Note: every value here is a machine-learned estimate of the named method's result; none was calculated or measured. Some random noise has been added.

When the Sb–Pt complex (Sb<sub>S</sub>–Pt<sub>i</sub>) in zincblende zinc sulfide is treated with ML-estimated DFT-HSE06, the binding energy of the complex (neutral defects, positive means attraction) is 2.7 eV.
Within ML-estimated DFT-HSE06, the E_b (energy cost of separating the pair) for neutral pair from neutral constituents for the aluminum–ruthenium complex (Alᵢ–Ru_Zn) in zinc-blende ZnS (F4̄3m, No. 216) comes to 3.03 eV.
Turning to Te on F's site next to interstitial Ta in CaF2 (Fm-3m), the ML-estimated DFT-HSE06 complex binding energy (neutral pair from neutral constituents, positive means attraction) amounts to 5.7 eV.
Note that the ML-estimated DFT-HSE06 association energy (neutral defects, positive means attraction) for an interstitial niobium atom neighboring phosphorus replacing oxygen in ceria (CeO2) (Fm-3m) is about 1.9 eV.
Within the ML-estimated DFT-HSE06 approximation, the binding energy of the complex (> 0 is attractive) for neutral defects for the Ba_{Zr}–Nb_{Si} complex in zircon-type ZrSiO₄ takes the value 5.0 eV.
This section concerns a substitutional N impurity at the O site paired with a substitutional Cl impurity at the O site (N_O–Cl_O) in zircon-type hafnium(IV) silicate, whose binding energy of the complex for neutral defects (energy released on pairing) in ML-estimated DFT-HSE06 is 4.7 eV.
Method: ML-estimated DFT-HSE06; property: pairwise binding energy; structure: a pair of adjacent defects in monolayer MoTe₂ comprising an extra vanadium atom on the monolayer and a single Fe atom replacing Te (remark: all defects neutral); value: about 1.5 eV.
Result for a C(i)-W(i) pair in bixbyite In2O3 (Ia-3, no. 206), ML-estimated DFT-HSE06 level, complex binding energy (positive means attraction) for neutral pair from neutral constituents: about 2.12 eV.
The ML-estimated DFT-HSE06 prediction for the binding energy of the complex (neutral defects, positive means attraction) of Si on As's site next to interstitial S in zinc-blende GaAs (F-43m) is 0.86 eV.
For the chromium-silver pair (Crᵢ–Agᵢ) in zinc-blende boron monoarsenide, ML-estimated DFT-HSE06 gives the binding energy (positive if they attract) (between neutral defects) as about 0.5 eV.
The ML-estimated DFT-HSE06 data give the Eb (> 0 is attractive) for neutral defects for the B–Mo complex (B_Sr–Mo_Sr) in antiferrodistortive SrTiO3 as 0.3 eV.
Next is the complex formed by Te on the O site and a B interstitial in alpha-quartz SiO2, where ML-estimated DFT-HSE06 puts the binding energy Eb for neutral defects (energy cost of separating the pair) at -1.29 eV.
With the ML-estimated DFT-HSE06 functional, the complex binding energy (neutral pair from neutral constituents, positive means attraction) for the Mo–Mo complex (Mo_Ga–Moᵢ) in gallium(III) antimonide works out to 2.1 eV.
For Cl on O's site next to F on O's site in HfSiO4 (I41/amd), the binding energy (positive if they attract) (between neutral defects) at the ML-estimated DFT-HSE06 level of theory is about 0.2 eV.
Entry for the Ti interstitial next to the B self-interstitial in c-boron nitride: ML-estimated DFT-HSE06 binding energy E$_b$ (positive = bound) for neutral defects = about 1.42 eV.
